Estimates, from a fitted model

For each compound: ML-estimated band gap [eV]; ML-estimated bulk modulus [GPa]; ML-estimated optical dielectric constant; ML-estimated formation enthalpy [eV per atom]; ML-estimated static dielectric constant
Yb$_3$IO$_4$ is 3.3, 88, 4.35, -3.3, 14
RbAlCl4 is 7.3, 11.0, 2.37, -2.1, 4.6
K2HgSiS2Se2 is 2.7, 23.3, 4.76, -1.0, 10
Li$_{0.2}$Cu$_{2.8}$AsS$_4$ is 1.4, 73, 9.4, -0.27, 12
LiAl$_{0.8}$In$_{0.2}$P$_2$Se$_6$ is 2.3, 28.6, 6.5, -0.59, 11
Ag$_{0.95}$Cu$_{0.05}$I [F$\bar{4}$3m, #216] is 2.7, 25.5, 4.46, -0.32, 6.9
Zn0.9Cd0.1S is 3.4, 75, 5.1, -1.0, 8
VSb(SO$_4$)$_2$ is 2.5, 28.9, 3.45, -1.6, 13